The (010) surface of ZrSi15C16 (P21/c) was studied in ML-DFT-r2SCAN, where its ionisation energy equals 5.2 eV. Within ML-r2SCAN+U+rVV10, tetragonal NpYb$_{2}$O$_{6}$(100) (P4$_{2}$/mnm) is found to have an ionisation energy of 6.8 eV. trigonal GaZn$_{3}$O$_{3}$N(11$\bar{2}$0) (P3m1) was studied in ML-DFT-r2SCAN, where its ionisation energy equals 5.8 eV. tetragonal V$_{4}$CeO$_{12}$(101) (P4/nbm) was studied in ML-r2SCAN+rVV10, where its ionisation energy equals 8.6 eV. trigonal Be$_{2}$Ca$_{4}$Sb$_{2}$S$_{3}$(0001) (P$\bar{3}$m1) was studied in ML-r2SCAN+rVV10, where its ionisation energy equals 4.8 eV. Within ML-DFT-r2SCAN, the (001) surface of Ag47InS24 (Amm2) is found to have an ionisation energy of 5.5 eV. Within ML-r2SCAN+U, rhombohedral Ba$_{4}$MgO$_{8}$(01$\bar{1}$2) (R$\bar{3}$m) is found to have an ionisation energy of 3.5 eV. Within ML-DFT-r2SCAN, cubic Ga$_{26}$BN$_{27}$(100) (Fm$\bar{3}$m) is found to have an ionisation energy of 4.7 eV. tetragonal Zr$_{2}$HfO$_{6}$(103) (I4$_{1}$/amd) was studied in ML-r2SCAN+rVV10, where its ionisation energy equals 7.1 eV. Within ML-DFT-r2SCAN, orthorhombic Sn$_{2}$LuO$_{4}$N(110) (Cmcm) is found to have an ionisation energy of 5.9 eV. The (100) surface of ZnBiGaSiN4 (I-4) was studied in ML-DFT-r2SCAN, where its ionisation energy equals 5.0 eV. The (011) surface of Na5InO4 (Pmmn) was studied in ML-DFT-r2SCAN, where its ionisation energy equals 3.6 eV.